Estimated by a model fitted to DFT

* bixbyite In2O3, Cu_In substitution next to La substituting for In: surrogate HSE06 binding energy (positive if they attract) (Cu_In(+1) + La_In(0) → Cu_In–La_In(+1)) 0.55 eV
* beta-Si3N4, substitutional Mg on the Si site next to the Fe-on-Si substitution: ML-estimated HSE06 binding energy when E_F lies at mid-gap -1.05 eV
* tetragonal SrTiO3 in I4/mcm, nearest-neighbor pair of a Mg_Ti substitution and Ca replacing a Sr atom: surrogate HSE06 fixed-charge binding energy (q = +1) 0.17 eV
* hexagonal GaN, Ga interstitial and Y substituting for Ga side by side: surrogate HSE06 binding energy (positive if they attract) (between neutral defects) 0.36 eV